Values estimated by a neural network for materials that may not exist (not simulated directly).

Formula  Symmetry  Case  Method  Remark  Result
ZrFe$_{5}$Rh$_{6}$  Pmmn, no. 59  -  ML-r2SCAN meta-GGA  -  current spin polarization 46 %
Ga12H10Br3N2Sb  P-1  -  ML-r2SCAN+rVV10 shifted to the HSE06 gap  -  direct-transition absorption onset at α = 10 × 10⁴ cm⁻¹ 2.63 eV
NbCo$_{3}$V$_{8}$  P3m1, no. 156  -  ML-r2SCAN meta-GGA  -  average sound velocity 3.76 km s⁻¹
Y3AsS2  I4/mmm  -  ML-r2SCAN+rVV10  -  D(E$_{F}$) 0.357 per eV per atom
a-Zr-La-Hf-O (cation ratio Zr:La:Hf = 54:41:5)  -  -  ML-r2SCAN+rVV10  a learned potential made the glass  average cation coordination number 6.62
PdZnF$_{5}$  P2$_{1}$/c, no. 14  -  ML-r2SCAN+U shifted to the HSE06 gap  -  direct-transition absorption onset at α = 10 × 10⁴ cm⁻¹ 2.99 eV
MgZnCo4O8  R3m  -  ML-r2SCAN+U  -  estimated V(dE_g/dV) -0.57 eV
Sc2CoPt  P4/mmm  -  ML-r2SCAN meta-GGA  -  D(E$_{F}$) 0.358 per eV per atom
Mg3Au2Ga  Immm  -  ML-r2SCAN meta-GGA  -  12 component of the elastic stiffness tensor in Voigt notation 63 GPa
Mo$_{3}$Al$_{2}$Ga$_{4}$  C2, no. 5  -  ML-r2SCAN meta-GGA  -  S-wave velocity V$_{S}$ 3.64 km s⁻¹
K$_{2}$Cd$_{2}$Nb$_{4}$O$_{13}$  C2/m, no. 12  -  ML-r2SCAN meta-GGA  -  r2SCAN band gap without spin-orbit coupling 3.15 eV
Ce$_{2}$Re$_{4}$OsO$_{3}$  Imma, no. 74  -  ML-r2SCAN meta-GGA  -  ρλ product along the best axis 14.6 ×10⁻¹⁶ Ω m²
CsPbSb  R3m  -  ML-r2SCAN+rVV10  -  in-plane (ab) electron effective mass 0.250 mₑ
Mn3Ga9Ir4Rh8  P41212  -  ML-r2SCAN meta-GGA  probably metallic, and in good metals electrons carry most of the heat  theoretical minimum κ$_{L}$ 1.00 W/m-K
SrLaTi2  P4/mmm  -  ML-r2SCAN meta-GGA  -  largest intraband plasma frequency 2.68 eV
Y$_{3}$Au$_{2}$  P4/mbm, no. 127  -  ML-r2SCAN meta-GGA  -  bare intraband plasma frequency ħω_p 2.51 eV
Zr$_{2}$Cu$_{4}$PdS$_{6}$  Amm2, no. 38  -  ML-r2SCAN meta-GGA  -  splitting between the top valence band and the next same-spin band 0.037 eV
ZnAs$_{2}$Pt$_{4}$O$_{14}$  P2$_{1}$, no. 4  -  ML-r2SCAN+U and HSE06  -  maximum d$_{33}$ over all directions 2.4 pC/N
La2Pd  Pnma  -  ML-r2SCAN meta-GGA  -  spectral width of the hyperbolic regime 0.000 eV
MAX-phase Ti$_{2}$GaN(0001)/trigonal BaMg$_{2}$Sb$_{2}$(0001) Schottky contact  -  -  ML-r2SCAN+rVV10 with HSE06 band edges  this method failed a lab check  p-SBH 1.12 eV
MnZn$_{3}$Si$_{2}$  P4/mmm, no. 123  -  ML-r2SCAN meta-GGA  -  interband imaginary permittivity ε″ at 1.25 eV 35.3
CsMn4Tl3P4O16  P-1  -  ML-r2SCAN+U shifted to the HSE06 gap  -  direct-transition absorption onset at α = 1 × 10⁴ cm⁻¹ 4.50 eV
Hg$_{2}$Sb$_{3}$Cl  C2/c, no. 15  -  ML-r2SCAN meta-GGA  -  real part of the refractive index 3.63
cubic MgS(100) with a tetragonal CaHI(001) overlayer  -  -  ML-r2SCAN+rVV10  -  closest atomic contact across the interface 3.46 Å
Ta$_{3}$Co$_{2}$Zn$_{2}$  I4/mmm, no. 139  -  ML-r2SCAN meta-GGA  -  magnitude of the spin polarisation P at the Fermi energy 0.2 %
Zr$_{2}$MnZn  P4/mmm, no. 123  -  ML-r2SCAN meta-GGA  -  12 component of the elastic stiffness tensor in Voigt notation 64 GPa
K2Li2GeO4  P-1  -  ML-r2SCAN shifted to the HSE06 gap  -  estimated offset of the absorption onset above the band gap 0.353 eV
AgCoAsO4  I-4  -  ML-r2SCAN+U shifted to the HSE06 gap  -  refractive index along the c axis at 589 nm 1.82
NaY$_{2}$S$_{2}$N$_{9}$  P222$_{1}$, no. 17  -  ML-r2SCAN shifted to the HSE06 gap  -  n$_{∞}$ 2.05
C$_{4}$H$_{3}$Br$_{3}$N$_{2}$  P$\bar{1}$, no. 2  $\mathrm{V_{N}}$[0] center  ML-r2SCAN meta-GGA  -  M$_{tot}$(with vacancy) − M$_{tot}$(pristine) 1.007 Bohr magnetons
cubic BeSe(110) on cubic ZnS(110)  -  -  ML-r2SCAN+rVV10 with HSE06 band edges  -  conduction band offset (BeSe relative to ZnS) 0.48 eV
TiTaFe$_{4}$  P$\bar{3}$m1, no. 164  -  ML-r2SCAN meta-GGA  -  ρ$_{0λ}$ product 15.8 ×10⁻¹⁶ Ω m²